MoNF (Pmmn)
functional: ML-r²SCAN
formation energy: -1.37 eV per atom

largely disordered Sc3Ni on amorphous Al2O3
functional: ML-r²SCAN
remark: a learned potential made the glass; this method failed a lab check
effective work function: 3.35 eV

MgBe2Se2S (Cmc21), (010) surface
functional: ML-r2SCAN+rVV10
ionization energy: 6.50 eV

Ir(001)/β-gallia-structured Ga2O3(100)
functional: ML-r2SCAN+rVV10 with HSE06 band edges
electron barrier: 0.85 eV